Estimates, from a fitted model

Exercise 4. Use the fact that the ML-estimated bulk modulus K of GaBe<sub>22</sub> is 126 GPa.